Compound  Symmetry  Method  Remark  Result
NdOs2Si2  I4/mmm  ML-r2SCAN  -  shear modulus G 93 GPa
Ba2LaYHf2Zr2  Pmmn, orthorhombic  ML-r2SCAN  -  shear modulus G 17 GPa
monolayer Bi2Te3 on IrTe2  -  ML-r²SCAN+rVV10 with HSE06 band edges  this method failed a lab check  barrier height ΦBn -0.2 eV
La2TbS3N  P2_1/c, monoclinic  ML-r²SCAN+rVV10  -  effective hole mass 1.2 mₑ
tetragonal BaCu2O2(100) contacted by delafossite PtCoO2(0001)  -  ML-r²SCAN+rVV10 with HSE06 band edges  this method failed a lab check  barrier height ΦBn 1.0 eV
VWCoIr  Pmmm  ML-r2SCAN  -  shear modulus G 127 GPa
ZrS5 homobilayer  -  ML-r²SCAN+rVV10  this method failed a lab check  separation work 0.27 J m⁻²
matlockite-type BaHBr  -  ML-r2SCAN  without LO-TO splitting  top zone-centre optical mode 884 1/cm